ML-r2SCAN with HSE06's shift gives a-Ti–Sb–Se (44 at.% Ti, 11 at.% Sb and 45 at.% Se) (remark: a learned potential made the glass; this method failed a lab check) an estimated Tauc gap of 2.0 eV.

ML-DFT (r2SCAN) gives monoclinic Y<sub>3</sub>RhSn<sub>3</sub> in C2/m a plasma frequency of 2.4 eV.

ML-r2SCAN+rVV10 with HSE06 band edges predicts that lanthanum borate (101)/calcium zirconate (001) has a valence offset (film less substrate) of -0.3 eV.

ML-hybrid DFT (HSE06) gives substitutional fluorine on the tin site (F<sub>Sn</sub>) in monoclinic ZrSn<sub>3</sub>O<sub>8</sub> in P2/m (remark: further charges may be stable) a transition level above valence band (+1/0) of 1.2 eV.